Estimated by a model fitted to DFT

ML-estimated HSE06 run on monoclinic ZrO2 (P21/c), P on Zr's site next to interstitial Na (remark: shallow levels aren't counted) finished: (2+/0) level relative to the valence band maximum = 3.91 eV
surrogate HSE06 run on β-Ga2O3 (C2/m), substitutional Hf impurity at the Ga site complexed with Ni in an interstitial position (Hf_Ga–Ni_i) (remark: shallow levels aren't counted) finished: (2+/+) level relative to the valence band maximum = 2.78 eV
ML-predicted HSE06 run on wurtzite AlN, substitutional Cl impurity at the N site complexed with vanadium in an interstitial position (remark: shallow levels aren't counted) finished: (5+/4+) level relative to the valence band maximum = 0.83 eV
surrogate HSE06 run on α-Al2O3 (R-3c), Sn on Al's site next to Ti on Al's site (remark: shallow levels aren't counted) finished: (−/2−) level relative to the valence band maximum = 6.77 eV
surrogate HSE06 run on m-HfO2, Co in an interstitial position complexed with Cu in an interstitial position (Co_i–Cu_i) (remark: shallow levels aren't counted) finished: (2+/+) level relative to the valence band maximum = 3.87 eV
ML-predicted HSE06 run on α-quartz SiO2, substitutional Lu impurity at the Si site complexed with a native O interstitial (Lu_Si–O_i) (remark: shallow levels aren't counted) finished: (−/3−) level relative to the valence band maximum = 5.11 eV
surrogate HSE06 run on 4H-SiC (P63mc), Ba on C's site next to interstitial F (remark: shallow levels aren't counted) finished: (2−/3−) level relative to the valence band maximum = 3 eV
ML-HSE06 run on alpha-GaN, substitutional Ge impurity at the Ga site complexed with vanadium in an interstitial position (remark: shallow levels aren't counted) finished: (+/0) level relative to the valence band maximum = 3.08 eV